Estimates for ideal, clean interfaces

formula  theory  remark  work of separation [J/m²]
Im-3m Na (110)/Pm-3m KMnF₃ (111)  estimated r2SCAN+rVV10  this method failed a lab check: work of separation  1.2
P-42₁m BaTe₃ (101)/R-3m RbPrSe₂ (0001)  estimated r2SCAN+rVV10  -  0.5
R-3m KNdS₂ (10-14)/P4/nmm CaHI (001)  estimated r2SCAN+rVV10  -  0.2
Pnma SrV₂O₆ (100)/P6₃/mmc MoTe₂ (0001)  estimated r2SCAN+rVV10  -  0.2
Im-3m Na (100)/Pm-3m VTc (100)  estimated r2SCAN+rVV10  -  1.4
Fm-3m LaH₂ (111)/Fm-3m YB₁₂ (111)  estimated r2SCAN+rVV10  -  3.4
P-62m Pt₂Ge (10-11)/P2₁3 RuSi (100)  estimated r2SCAN+rVV10  this method failed a lab check: work of separation  3.4
P6/mmm TaB₂ (10-11)/P-3m1 Ta₂C (0001)  estimated r2SCAN+rVV10  -  4.8
I4/m Nb₅Se₄ (110)/Pm-3m CsCl (110)  estimated r2SCAN+rVV10  this method failed a lab check: work of separation  0.4
I-42d AgAlTe₂ (101)/F-43m BeTe (110)  estimated r2SCAN+rVV10  -  0.2
P6/mmm ZrB₂ (10-11)/Cmcm CaTi₂O₄ (021)  estimated r2SCAN+rVV10  -  2.7
In(101) on TaN-ended TaN(0001) (ε-TaN structure)  estimated r2SCAN+rVV10  this method has passed no lab check, and failed one on pairs that react  1.2